Estimates for ideal, clean interfaces

Formula  Theory  Remark  Result
I4mm BaSrTi2O6(110) [perovskite (100)] on C2/m Al2O3(100)  surrogate r2SCAN+rVV10  -  ideal work of separation (W<sub>sep</sub>) 2.08 J m⁻²
monoclinic ZrTe<sub>3</sub>(001) grown on cubic Cu(110)  surrogate r2SCAN+rVV10  -  ideal work of separation (W<sub>sep</sub>) 1.28 J m⁻²
hexagonal Pt<sub>2</sub>B(0001) grown on orthorhombic BaAg<sub>2</sub>(011)  surrogate r2SCAN+rVV10  -  ideal work of separation (W<sub>sep</sub>) 2.3 J m⁻²
tetragonal Gd<sub>2</sub>BiO<sub>2</sub>(001) grown on cubic Pb(100)  surrogate r2SCAN+rVV10  -  ideal work of separation (W<sub>sep</sub>) 1.48 J m⁻²
interface between Ba(110) and LaScO<sub>3</sub>(010) (orthorhombic perovskite type)  surrogate r2SCAN+rVV10  this method failed a lab check: a work of adhesion's change between two substrates  separation work 1.27 J m⁻²
P4/mmm FePd(101) on P63/mmc TiSe(10-10)  surrogate r2SCAN+rVV10  -  ideal work of separation (W<sub>sep</sub>) 1.9 J m⁻²
tetragonal FePt(001) grown on TaN(10-11) (P-62m)  surrogate r2SCAN+rVV10  -  ideal work of separation (W<sub>sep</sub>) 3.9 J m⁻²
R-3m PdCoO2(0001) on Pm-3n Nb3Sn(111)  surrogate r2SCAN+rVV10  -  ideal work of separation (W<sub>sep</sub>) 4.79 J m⁻²
interface between RuAl(110) and Ti-terminated Ti<sub>2</sub>SnC(0001) (211 MAX type)  surrogate r2SCAN+rVV10  this method has passed no lab check, and failed one on pairs that react  separation work 4.88 J m⁻²
cubic YIr<sub>2</sub>(110) grown on rhombohedral NaScO<sub>2</sub>(10-14)  surrogate r2SCAN+rVV10  this method failed a lab check: work of separation  ideal work of separation (W<sub>sep</sub>) 1.14 J m⁻²
cubic VRh<sub>3</sub>(100) grown on cubic LuS(100)  surrogate r2SCAN+rVV10  -  ideal work of separation (W<sub>sep</sub>) 3.08 J m⁻²
tetragonal VNi<sub>3</sub>(101) grown on hexagonal NbSi<sub>2</sub>(10-11)  surrogate r2SCAN+rVV10  -  ideal work of separation (W<sub>sep</sub>) 5.05 J m⁻²
Al3Sc(111) on C(110) (diamond structure)  surrogate r2SCAN+rVV10  this method failed its lab check  separation work 4.01 J m⁻²
cubic Cu<sub>3</sub>Au(110) grown on tetragonal IrO<sub>2</sub>(100)  surrogate r2SCAN+rVV10  -  ideal work of separation (W<sub>sep</sub>) 2.35 J m⁻²
cubic Cr(100) grown on tetragonal InPS<sub>4</sub>(100)  surrogate r2SCAN+rVV10  this method failed a lab check: work of separation  ideal work of separation (W<sub>sep</sub>) 2.16 J m⁻²
Fm-3m Cu(100) on I4/mcm CuAl2(101)  surrogate r2SCAN+rVV10  -  ideal work of separation (W<sub>sep</sub>) 2.93 J m⁻²
hexagonal Zr(0001) grown on trigonal SnS<sub>2</sub>(0001)  surrogate r2SCAN+rVV10  this method failed a lab check: work of separation  ideal work of separation (W<sub>sep</sub>) 3.41 J m⁻²
Pb(111) on Mo-ended MoB2(0001) (rhombohedral MoB2 structure)  surrogate r2SCAN+rVV10  this method has passed no lab check, and failed one on pairs that react  separation work 2.52 J m⁻²
cubic YIr<sub>2</sub>(111) grown on cubic Ag<sub>2</sub>O(110)  surrogate r2SCAN+rVV10  this method failed a lab check: work of separation  ideal work of separation (W<sub>sep</sub>) 3.9 J m⁻²
cubic YRh<sub>2</sub>(100) grown on orthorhombic ZrO<sub>2</sub>(100)  surrogate r2SCAN+rVV10  this method failed a lab check: work of separation  ideal work of separation (W<sub>sep</sub>) 2.2 J m⁻²
hexagonal Tc(10-10) grown on monoclinic Nb<sub>2</sub>Se<sub>3</sub>(10-1)  surrogate r2SCAN+rVV10  -  ideal work of separation (W<sub>sep</sub>) 1.92 J m⁻²
hexagonal AlB<sub>2</sub>(10-12) grown on cubic AlSb(110)  surrogate r2SCAN+rVV10  this method failed a lab check: work of separation  ideal work of separation (W<sub>sep</sub>) 1.41 J m⁻²
Fd-3m Ge(100) on P4/nmm ThOS(001)  surrogate r2SCAN+rVV10  -  ideal work of separation (W<sub>sep</sub>) 0.95 J m⁻²
P42/mnm IrO2(101) on R-3m SmSI(0001)  surrogate r2SCAN+rVV10  this method failed a lab check: work of separation  ideal work of separation (W<sub>sep</sub>) 0.38 J m⁻²